# Neural-network predictions for real and hypothetical materials

[ML-DFT-r2SCAN] amorphous As18In6Se76 (remark: a learned potential made the glass): zero-frequency dielectric constant = 11.6